Machine-learning estimates for materials that may not exist (not simulated directly)

AlGaSb (Al fraction 0.75)/In$_{0.8125}$Al$_{0.0625}$Ga$_{0.125}$As heterojunction on a (110) AlSb substrate by ML-HSE06 with spin–orbit coupling (remark: this method failed a lab check) => conduction band offset ΔE$_{c}$ (positive if lower in Al$_{0.75}$Ga$_{0.25}$Sb) -1.49 eV
cadmium selenide/InGaSb (In fraction 0.1875) heterojunction on a (001) GaSb substrate by ML-HSE06 with spin–orbit coupling (remark: this method failed a lab check) => conduction band offset ΔE$_{c}$ (positive if lower in CdSe) 0.53 eV
CdS$_{0.4375}$Se$_{0.3125}$Te$_{0.25}$/InAlAs (In fraction 0.75) heterojunction on a (001) GaSb substrate by ML-HSE06 with spin–orbit coupling (remark: this method failed a lab check) => conduction band offset ΔE$_{c}$ (positive if lower in CdS$_{0.4375}$Se$_{0.3125}$Te$_{0.25}$) -0.08 eV
In$_{0.625}$Ga$_{0.375}$As$_{0.9375}$P$_{0.0625}$/In$_{0.4375}$Al$_{0.25}$Ga$_{0.3125}$As$_{0.4375}$Sb$_{0.5625}$ heterojunction on a (001) InP substrate by ML-HSE06 with spin–orbit coupling (remark: this method failed a lab check) => conduction band offset ΔE$_{c}$ (positive if lower in In$_{0.625}$Ga$_{0.375}$As$_{0.9375}$P$_{0.0625}$) 0.64 eV
GaAsSb (Sb fraction 0.625)/AlGaSb (Al fraction 0.75) heterojunction on a (001) GaSb substrate by ML-HSE06 with spin–orbit coupling (remark: this method failed a lab check) => conduction band offset ΔE$_{c}$ (positive if lower in GaAs$_{0.375}$Sb$_{0.625}$) 0.84 eV
Zn$_{0.9375}$Cd$_{0.0625}$S$_{0.375}$Te$_{0.625}$/In$_{0.0625}$Al$_{0.8125}$Ga$_{0.125}$As$_{0.625}$Sb$_{0.375}$ heterojunction on a (001) InP substrate by ML-HSE06 with spin–orbit coupling (remark: this method failed a lab check) => conduction band offset ΔE$_{c}$ (positive if lower in Zn$_{0.9375}$Cd$_{0.0625}$S$_{0.375}$Te$_{0.625}$) 0.19 eV
AlAsSb (Sb fraction 0.375)/indium phosphide heterojunction on a (110) GaAs$_{0.25}$Sb$_{0.75}$ substrate by ML-HSE06 with spin–orbit coupling (remark: this method failed a lab check) => conduction band offset ΔE$_{c}$ (positive if lower in AlAs$_{0.625}$Sb$_{0.375}$) -0.75 eV
Hg$_{0.25}$Cd$_{0.6875}$Mg$_{0.0625}$Te/InAlSb (In fraction 0.9375) heterojunction on a (001) CdTe substrate by ML-HSE06 with spin–orbit coupling (remark: this method failed a lab check) => conduction band offset ΔE$_{c}$ (positive if lower in Hg$_{0.25}$Cd$_{0.6875}$Mg$_{0.0625}$Te) -0.16 eV